# Properties predicted by machine learning (not calculations)

With ML-r²SCAN, we obtain for H2 O14 Rb3 Sc1 Si5 (space group Cc, #9) a hole mass of 14 m_e.
With ML-r²SCAN+rVV10, we obtain for Ca3 Co1 Rh1 Si1 Sr1 (space group P1, #1) a shear modulus of 18 GPa.
Calculations on a neutral Rh vacancy in BaRh2Si2 (space group P21/c) (Rh-rich) with ML-r²SCAN yield a formation energy of 2.8 eV.
Calculations on N at the Se position in Dy1 Na1 Se2 (space group R-3m, #166) with ML-r²SCAN+rVV10 with HSE06 band edges (remark: further charges may be stable; 4f levels left out) yield a transition level above valence band (0/-1) of 0.3 eV.